According to ML-r²SCAN+rVV10 with HSE06 band edges, cubic BaTe(100) contacted by hexagonal Zr(0001) (remark: this method failed a lab check) has a Schottky barrier Φn of 0.09 eV.

According to ML-r²SCAN+rVV10 with HSE06 band edges, hexagonal AlN(0001)A contacted by tetragonal NbIr(100), lattice match 2 (remark: this method failed a lab check) has a Schottky barrier Φn of 2.82 eV.

At the ML-r²SCAN+rVV10 with HSE06 band edges level, cubic C(111) contacted by cubic BaMoO₃(110) (remark: this method failed a lab check) shows a Schottky barrier Φn of 4.03 eV.

At the ML-r²SCAN+rVV10 with HSE06 band edges level, trigonal CaMg₂N₂(0001) contacted by cubic MgAu(100) (remark: this method failed a lab check) shows a Schottky barrier Φn of 2.38 eV.